Estimated by a model fitted to DFT

Crystal	Space group	Case	Method	Result
monoclinic ZrO2	P21/c	Be–Hf defect pair (Be_Zr–Hf_Zr)	estimated DFT-HSE06	E_bind for Fermi level at the host's own trapped hole's level (isolated defects minus complex) 0.03 eV
zinc-blende ZnS	F-43m	Ca on Zn's site next to interstitial Co	ML-estimated DFT-HSE06	E_bind for (Ca_Zn-Co_i)^× from Ca_Zn^× + Co_i^× (isolated defects minus complex) 0.21 eV